Q: What does ML-r2SCAN with HSE06 band edges give for a Hg vacancy in HgGd2O4 [Pnma, No. 62] (under the most favorable growth conditions for the defect) (remark: further charges may be stable)?
A: The formation energy with the Fermi level at midgap is 1.90 eV.

Task: estimate the ML model of a dielectric-dependent hybrid with spin–orbit coupling result for PbTiO3/AgNbO3 on KTaO3(001) (remark: this method failed a lab check).
Answer: valence band offset (PbTiO3 relative to AgNbO3) 0.29 eV

Q: What does ML-r2SCAN+U give for ordered MnNb2Zn0.5Cd0.5O7 [P2_1/m, No. 11]?
A: The effective mass of electrons is 2.9 m0.

Q: What does ML-DFT-r2SCAN give for Zr2AlAg [P4/mmm, No. 123]?
A: The estimated Eg is 0.00 eV.

Task: estimate the ML-r2SCAN+rVV10 result for Mo (110) deposited on V-terminated cubic perovskite-type SrVO3 (001) (remark: this method failed a lab check).
Answer: work of separation 3.18 J m-2

Q: What does an ML model of the study of a defect (r2SCAN, against HSE06's band edges) give for a W substitutional on Ta in ordered LiTa0.25Nb0.75O3 [R3, No. 146] (remark: further charges may be stable)?
A: The formation energy of the defect with the Fermi level at mid-gap, under growth conditions that favour it is -1.09 eV.

Task: estimate the ML-r2SCAN+rVV10 result for Ba48Sn29Zr23 metallic glass (at.%) (remark: a learned potential made the glass).
Answer: gravimetric density 5.03 g/cm3

Task: estimate the ML-r2SCAN on a learned potential's paths result for Si_i migration in Ta5Si3 [I4/mcm, No. 140] (path: the easiest).
Answer: diffusion energy barrier 1.08 eV

Q: What does ML-DFT-r2SCAN give for a-SiO2/(Ba,Pb)Ox/a-HfO2 (Ba:Pb = 75:25 in the interlayer) (remark: a learned potential made the glass; this method failed a lab check; the HfO2 is largely crystalline)?
A: The threshold voltage shift ΔVth is -1.317 V.

Q: What does ML-DFT-r2SCAN give for Ta12Al6V12CuNi [P3m1]?
A: The room-temperature resistivity is 164 micro-ohm cm.

Q: What does ML-DFT-PBEsol give for a (110) slab of Hf3SnSi5 [Cmcm, No. 63]?
A: The workfunction is 4.30 eV.

Task: estimate the ML-DFT-r2SCAN result for a (111) slab of AuCu3-type YbIn3.
Answer: workfunction 3.85 eV